# Output of a DFT surrogate (not calculations)

amorphous GeSbTe (atomic ratio Ge:Sb:Te = 38:25:37) by ML-r²SCAN+rVV10 (remark: a learned potential made the glass) -> dens. 5.67 g/cm^3
amorphous Co65Zr23Si12 by ML-r2SCAN (remark: a learned potential made the glass) -> dens. 7.73 g/cm^3
amorphous Fe66B15Ta19 by ML-r2SCAN (remark: a learned potential made the glass) -> dens. 10.11 g/cm^3
amorphous Sn79P21 oxide by ML-r²SCAN+rVV10 (remark: a learned potential made the glass) -> dens. 5.59 g/cm^3
amorphous Sn24.5Ge5.1Al4.4O65.9 by ML-r²SCAN+rVV10 (remark: a learned potential made the glass) -> dens. 5.96 g/cm^3
amorphous Te12.5Hf8.7B8.3Zr5.2O65.3 by ML-r²SCAN+rVV10 (remark: a learned potential made the glass) -> dens. 5.71 g/cm^3
amorphous Y76Pd24 oxide by ML-r²SCAN+rVV10 (remark: a learned potential made the glass) -> dens. 5.50 g/cm^3
amorphous Sb6Si53S41 by ML-r²SCAN+rVV10 (remark: a learned potential made the glass) -> dens. 2.44 g/cm^3